Estimates, from a fitted model

For each compound: ML-estimated atomic volume [Å³ per atom]; ML-estimated thermal conductivity [W/(m K)]
Ag3NiTb2ClO6 (Fd-3) = 14.11 1.2
Rb5Pr4Si4O16F = 15.69 1.1
Sn9I2O8F16 = 16.35 1.9
CdH6C4PN4 = 12.18 1.9
LaF2.92H0.08 (P63/mmc) = 13.64 2.9
Tm2W2S2O13 = 13.34 2.1
Al2GaFe3 = 12.56 12
CsInCo2O5 = 14.47 3.0
La3TaO7 = 14.93 1.3
CaNHO4 = 11.32 2.2
C2Cl3Cu2H2Hg3 = 18.58 0.8
Na2LuSi4O10F = 12.83 1.8
BaNa4CoPd2F16 = 13.98 1.3
NdHfCd3 = 23.5 18
Li6OS6Ti2 = 17.45 2.0
DyLiAs2 = 19.48 12
RbTaCu2S4 (Ama2) = 24.1 1.4
HoCoGeO = 14.97 11
Pr2MgSi2 = 23.8 8
CoH6N4O6 = 9.67 1.5
NaLi2CuI5 = 33.1 0.55
Ni2MnTeO6 = 10.65 5.5
MnH7I5ClO2F3 = 19.36 0.9
Na0.2Ca2.8CdSb2 (Pmc21) = 29.1 1.2
CoKO8Te2 = 14.11 2.8
Bi6In2Yb5 = 30.2 5.4
H8C2SeO2Cl2N4 = 11.48 1.2
ZrAsSi = 17.81 20
Na2Mg2P3ClO9 = 12.72 2.3
Yb3Fe5O12 = 11.75 5.2
MnRh2S4 = 17.80 5.2
ZrSeAu = 19.66 6.8